Estimated by a model fitted to DFT

Fddd TiGe2(111) on Pnma LaInO3(001) / surrogate r²SCAN+rVV10 (remark: this method failed a lab check: work of separation) / W_sep 1.43 J/m²
Ca3BiN(110)/BAs(110) stack / surrogate r²SCAN+rVV10 / W_sep 0.98 J/m²
Mg(10-10)/HfSe3(001) stack / surrogate r²SCAN+rVV10 (remark: this method failed a lab check: work of separation) / W_sep 0.99 J/m²
TiRu(100)/Ni3Si(100) stack / surrogate r²SCAN+rVV10 / W_sep 5.04 J/m²
HfW2(110)/V6Si5(011) stack / surrogate r²SCAN+rVV10 / W_sep 4.65 J/m²
Nb3Sn(111)/SrMg2N2(0001) stack / surrogate r²SCAN+rVV10 (remark: this method failed a lab check: work of separation) / W_sep 2.67 J/m²
ZrN(100)/MgSb2O6(100) stack / surrogate r²SCAN+rVV10 (remark: this method failed a lab check: work of separation) / W_sep 3 J/m²
TaC(100)/Ta2C(0001) stack / surrogate r²SCAN+rVV10 / W_sep 4.08 J/m²
Hf3Al3C5(0001)/TiSi(110) stack / surrogate r²SCAN+rVV10 / W_sep 2.37 J/m²
TiN(001)/Sc-terminated ScB2(0001) interface / surrogate r²SCAN+rVV10 (remark: this method has passed no lab check, and failed one on pairs that react) / W_sep 2.04 J/m²
In(001)/NbAu2(10-11) stack / surrogate r²SCAN+rVV10 / W_sep 2.17 J/m²
TaSb2(10-1)/LuMg(111) stack / surrogate r²SCAN+rVV10 / W_sep 2.4 J/m²
Nb2AlC(0001)/ZnP2(001) stack / surrogate r²SCAN+rVV10 (remark: this method failed a lab check: work of separation) / W_sep 2.48 J/m²
ZrNi3(10-10)/CaNb2O6(010) stack / surrogate r²SCAN+rVV10 (remark: this method failed a lab check: work of separation) / W_sep 1.62 J/m²
NbO(100)/BiPO4(10-10) stack / surrogate r²SCAN+rVV10 (remark: this method failed a lab check: work of separation) / W_sep 2.05 J/m²
PrPt2(100)/SnF3(100) stack / surrogate r²SCAN+rVV10 (remark: this method failed a lab check: work of separation) / W_sep 2.69 J/m²
Sn(100)/W5Si3(101) interface / surrogate r²SCAN+rVV10 (remark: this method has passed no lab check, and failed one on pairs that react) / W_sep 2.12 J/m²
Ce(111)/tungsten carbide-type TaN(10−10) interface / surrogate r²SCAN+rVV10 (remark: this method has passed no lab check, and failed one on pairs that react) / W_sep 3.14 J/m²
W5Si3(110)/MgNb2O6(010) stack / surrogate r²SCAN+rVV10 (remark: this method failed a lab check: work of separation) / W_sep 1.85 J/m²
SrCaGe(001)/SiO2(101) (P41212) stack / surrogate r²SCAN+rVV10 / W_sep 2.72 J/m²
Pm-3m SrMg(100) on P42/mnm NiF2(100) / surrogate r²SCAN+rVV10 (remark: this method failed a lab check: work of separation) / W_sep 0.99 J/m²
LaSe(100)/Mg2Ge(110) stack / surrogate r²SCAN+rVV10 (remark: this method failed a lab check: work of separation) / W_sep 1.22 J/m²
P4/mmm CuAu(101) on Fd-3m YNi2(111) / surrogate r²SCAN+rVV10 / W_sep 3.4 J/m²
PdCoO2(01-15)/AgAlTe2(101) stack / surrogate r²SCAN+rVV10 (remark: this method failed a lab check: work of separation) / W_sep 1.53 J/m²
ZrTe5(010)/Ru(0001) stack / surrogate r²SCAN+rVV10 / W_sep 1.47 J/m²
Ir(111)/B-terminated YB2(0001) interface / surrogate r²SCAN+rVV10 (remark: this method has passed no lab check, and failed one on pairs that react) / W_sep 5.51 J/m²
C2 Ni5Ge3(110) on Cmc21 Ca3Ti2O7(110) / surrogate r²SCAN+rVV10 (remark: this method failed a lab check: work of separation) / W_sep 1.19 J/m²
In(101)/PtTe(0001) stack / surrogate r²SCAN+rVV10 / W_sep 0.76 J/m²
P63/mmc Mg(10-10) on P63/mmc K3Sb(0001) / surrogate r²SCAN+rVV10 (remark: this method failed a lab check: work of separation) / W_sep 0.61 J/m²
PrMg2(100)/BaZrO3(100) stack / surrogate r²SCAN+rVV10 (remark: this method failed a lab check: work of separation) / W_sep 1.94 J/m²
La(111)/tungsten carbide-type TaN(10−10) interface / surrogate r²SCAN+rVV10 (remark: this method has passed no lab check, and failed one on pairs that react) / W_sep 2.71 J/m²
Rb2Se(110)/CuGaSe2(110) stack / surrogate r²SCAN+rVV10 / W_sep 0.71 J/m²